According to ML-r²SCAN, Yb2LaZn2Ga2 [No. 166] has an ε″ (interband, 3 eV) of 10.0. At the ML-HSE06 level, Mg2GeSiAs4 [I-4] shows an estimated Eg (direct) of 1.89 eV. According to ML-r²SCAN, BaPtAs2 [No. 6] has an optical absorption per unit volume of a small spherical particle in water between 700 and 1350 nm of 4.17 μm²/μm³. According to ML-r²SCAN, BiAlMoO6 [No. 163] has an energy offset between the first and second valence bands of 1.111 eV. At the ML-r²SCAN level, Hf5Mo [P-1] shows a real permittivity ε′ at 633 nm of 2.0. At the ML-r²SCAN level, SrRhZnSn2 [No. 129] shows an ε″ (interband, 3 eV) of 9.0. According to ML-r²SCAN, V12Cr9B12Rh5 [No. 38] has a density of states at the Fermi energy including spin-orbit interaction of 0.548 per eV per atom. At the ML-r²SCAN level, SmCrB4 [No. 55] shows a Debye temperature θD of 827 K.